compound, symmetry, method, remark, highest Γ-point phonon frequency [cm-1]
PtNaAsS₂, "P2₁, No. 4", ML-DFT (r2SCAN), without LO-TO splitting, 380
BiCuW2O8, P-1, ML-hybrid DFT (HSE06), without LO-TO splitting, 927
MgSr₂Br₆, "P2₁/c, No. 14", ML-r²SCAN+rVV10, without LO-TO splitting, 247
NaZr2(TaO4)3, R-3c, ML-DFT (r2SCAN), without LO-TO splitting, 945
AgLaSrSe₃, "Cmcm, No. 63", ML-r²SCAN+rVV10, without LO-TO splitting, 178
Ag3SbPt3Pb2C18, P-31c, ML-DFT (r2SCAN), without LO-TO splitting, 1702
SrTiTePd2Rh2O12, C2/m, ML-r²SCAN+U, without LO-TO splitting, 712
Sr2Tl3Ga3Br4Cl10, Cmcm, ML-r²SCAN+rVV10, without LO-TO splitting, 343
Zr₂Hf₂PoTeN₄, "P2₁/c, No. 14", ML-DFT (r2SCAN), without LO-TO splitting, 700
Cu₄Fe₂Ti₃, "P312, No. 149", ML-DFT (r2SCAN), without LO-TO splitting, 298
Mg₂CaBa₂H₁₀, "Fdd2, No. 43", ML-DFT (r2SCAN), without LO-TO splitting, 1393
CuHgO₂, "P1̄, No. 2", ML-HSEsol, without LO-TO splitting, 676
InGeS₃, "P3̄1m, No. 162", ML-r²SCAN+rVV10, without LO-TO splitting, 405
PaLaS₄, "C2/m, No. 12", ML-r²SCAN+rVV10, without LO-TO splitting, 328
ZnSr₄O₅, "I4̄m2, No. 119", ML-r²SCAN0, without LO-TO splitting, 503
GaNb₃I₇Br₄, "I4̄2d, No. 122", ML-r²SCAN+rVV10, without LO-TO splitting, 282
Ga2CrV3O12, C2/m, ML-r²SCAN+U, without LO-TO splitting, 917
KAlO4, I41/a, ML-PBEsol+U, without LO-TO splitting, 1033
praseodymium stannate pyrochlore, -, ML-DFT (r2SCAN), without LO-TO splitting, 699
CoTa2F12, P-1, ML-r²SCAN+U+rVV10, without LO-TO splitting, 750
rock-salt cesium iodide, -, ML-r²SCAN+rVV10, without LO-TO splitting, 105
Ca₃TeS₂, "P3̄m1, No. 164", ML-r²SCAN+rVV10, without LO-TO splitting, 300
BaVZnCrO4, R-3m, ML-DFT (r2SCAN), without LO-TO splitting, 657
Y₄GePdSe₄O₁₃, "P2₁/c, No. 14", ML-DFT (r2SCAN), without LO-TO splitting, 813